compound  symmetry  method  plasma frequency [eV]
Ag2Au3Si7  #107  ML-r2SCAN  4.47
Cu3PbS4  #121  ML-r2SCAN  2.95